Estimates for ideal, clean interfaces

P4/mmm CoPt(101) on Cmmm Nb5B6(010) by surrogate r2SCAN+rVV10 => work of separation 4.7 J/m²